crystal, symmetry, system, functional, ionization potential (IP) [eV]
(01-12) BF3 surface, R-3c, from the bulk band edges, ML-r2SCAN, 10.84
(112) MnRb2O5 surface, Pnma, from the bulk band edges, ML-HSE06, 6.27
(001) Sc2Si2O7 surface, P-1, from the bulk band edges, ML-HSE06, 8.54
NaNbS2, P63/mmc, "(10-11) surface, from the bulk band edges", ML-r2SCAN+rVV10, 3.51
BaAl2(P2O7)2, P-1, "(001) surface, from the bulk band edges", ML-HSE06, 8.63
(010) V3SnO9 surface, Cc, from the bulk band edges, ML-r2SCAN, 6.73
Pb3P2S8, P213, "(100) surface, from the bulk band edges", ML-r2SCAN+rVV10, 6.09
(001) C23H16S surface, P-1, from the bulk band edges, ML-HSE06, 4.94
(101) Be6H4Cl3CsF2O3 surface, Cc, from the bulk band edges, ML-r2SCAN+rVV10, 7.41
(103) RuBaKH6 surface, I-4m2, from the bulk band edges, ML-r2SCAN, 3.64
Ba(SeH)F, Amm2, "(017) surface, from the bulk band edges", ML-r2SCAN, 4.78
(001) CuRb2I3 surface, Pnma, from the bulk band edges, ML-r2SCAN+rVV10, 4.28
(100) GeCuSe2O6 surface, C2/c, from the bulk band edges, ML-HSE06, 7.29
MgV2S4, P2/m, "(100) surface, from the bulk band edges", ML-HSE06, 5.77
(110) BaF2 surface, P42/mnm, from the bulk band edges, ML-HSE06, 8.40
(11-26) Sn2CsCl5 surface, R-3c, from the bulk band edges, ML-r2SCAN+rVV10, 6.18
(101) Ta2Tl4Te11 surface, P-1, from the bulk band edges, ML-HSE06, 4.88
(001) YSbS3 surface, Pnma, from the bulk band edges, ML-r2SCAN+rVV10, 6.06
(101) NpP4Te12 surface, I41/a, from the bulk band edges, ML-r2SCAN, 5.39
(100) Fe3Ba3N5 surface, P-1, from the bulk band edges, ML-r2SCAN, 1.87
(010) Ta2Ca2O7 surface, Cmc21, from the bulk band edges, ML-HSE06, 7.72
C11H12O6, P-1, "(001) surface, from the bulk band edges", ML-HSE06, 6.24
(111) ZrMnTlF7 surface, Cmcm, from the bulk band edges, ML-r2SCAN+U, 6.76
Rb2TiO(Sb2O7), P212121, "(011) surface, from the bulk band edges", ML-HSE06, 6.93
(10-14) ZrZnO3 surface, R-3, from the bulk band edges, ML-HSE06, 8.22
Sr3(BS3)As, P63/mmc, "(0001) surface, from the bulk band edges", ML-HSE06, 6.01
(001) NbO2Br surface, P4/n, from the bulk band edges, ML-r2SCAN, 7.58
(010) Sr3MgO4 surface, Cm, from the bulk band edges, ML-r2SCAN, 3.67
(11-20) MoSiP2S surface, P3m1, from the bulk band edges, ML-HSE06, 5.27
(10-1) TaRhO4 surface, P2, from the bulk band edges, ML-HSE06, 7.42
(100) WSc2Ba2SeO12 surface, Fm-3m, from the bulk band edges, ML-HSE06, 6.30
(110) RuOS surface, P213, from the bulk band edges, ML-HSE06, 6.12